Surrogate-model predictions

When Pt3Te4(0001) on a copper indium diselenide (101) substrate is calculated with surrogate r2SCAN+rVV10 (remark: this method failed a lab check: work of separation), the interface separation energy is 0.4 J/m².

We ran surrogate r2SCAN+rVV10 on Hf5Te4(110) on a magnesium fluoride (100) substrate (remark: this method failed a lab check: work of separation) and found that its interface separation energy is 0.4 J/m².

When the orthorhombic perovskite-type lanthanum gallate (100)/copper(001) interface is calculated with surrogate r2SCAN+rVV10 (remark: this method failed a lab check: a work of adhesion's change between two substrates), the work of interfacial separation per unit area is 1.3 J/m².

We ran surrogate r2SCAN+rVV10 on titanium silicon carbide (0001) on a Ta2GaC(0001) substrate and found that its interface separation energy is 6 J/m².

We ran surrogate r2SCAN+rVV10 on zinc diselenide (100) on an iron monosilicide (100) substrate and found that its interface separation energy is 1.9 J/m².

When LaCd(110) on a lanthanum zirconate (110) substrate is calculated with surrogate r2SCAN+rVV10 (remark: this method failed a lab check: work of separation), the interface separation energy is 1.2 J/m².

We ran surrogate r2SCAN+rVV10 on P-3m1 TiTe2(0001) on Pnma Sb2S3(100) (remark: this method failed a lab check: work of separation) and found that its interface separation energy is 0.2 J/m².

We ran surrogate r2SCAN+rVV10 on P-3m1 SiTe2(0001) on Pm-3m NbIr3(100) and found that its interface separation energy is 2.9 J/m².

When cubic tantalum nitride (100) on a beryllium sulfide (100) substrate is calculated with surrogate r2SCAN+rVV10 (remark: this method failed a lab check: work of separation), the interface separation energy is 1.5 J/m².

When Pm-3m RuAl(110) on I-42d CuGaS2(101) is calculated with surrogate r2SCAN+rVV10 (remark: this method failed a lab check: work of separation), the interface separation energy is 1.8 J/m².

We ran surrogate r2SCAN+rVV10 on cesium bromide (100) on an osmium diphosphide (101) substrate and found that its interface separation energy is 0.5 J/m².

When platinum tetrafluoride (110) on an argon(111) substrate is calculated with surrogate r2SCAN+rVV10, the interface separation energy is 0.1 J/m².

When Pm-3m MgAu(111) on Fd-3m ZrW2(111) is calculated with surrogate r2SCAN+rVV10, the interface separation energy is 3.3 J/m².

When scandium monogermanide (010) on an aluminum titanate (010) substrate is calculated with surrogate r2SCAN+rVV10 (remark: this method failed a lab check: work of separation), the interface separation energy is 1.3 J/m².

When YPt2(110) on an indium niobate (110) substrate is calculated with surrogate r2SCAN+rVV10 (remark: this method failed a lab check: work of separation), the interface separation energy is 2.8 J/m².

We ran surrogate r2SCAN+rVV10 on ditungsten boride (211) on a beryllium(10-11) substrate and found that its interface separation energy is 4.4 J/m².